Calculated results with some random noise added

Calculations on In_Hf in m-HfO2 with approximate HSE06 hybrid DFT (remark: the host may rearrange around In_Hf(+1)) yield a charge-state transition level (+/0) referenced to the VBM of 0.68 eV. Calculations on the N_O–Sn_Ga center in ZnGaInO4 in P2/m, monoclinic (modeled as an ordered alloy) with approximate HSE06 hybrid DFT yield an E_b (energy cost of separating the pair) for neutral pair from neutral constituents of 1.98 eV. With approximate HSE06 hybrid DFT, we obtain for the Mg_C–N_C center in C in Fd-3m, cubic an acceptor ionization energy (0/-) of 2.34 eV. Calculations on the Ga_Hf–La_Zr center in ZrHfO4 in Pc, monoclinic (modeled as an ordered alloy) with approximate HSE06 hybrid DFT (remark: some electrons of Ga_Hf–La_Zr(-4) may be the host's own; the host may rearrange around Ga_Hf–La_Zr(-4); some electrons of Ga_Hf(-3) may be the host's own; the host may rearrange around Ga_Hf(-3)) yield an E_b (energy cost of separating the pair) for Ga_Hf[3-] + La_Zr[-] -> (Ga_Hf–La_Zr)[4-] of -0.16 eV.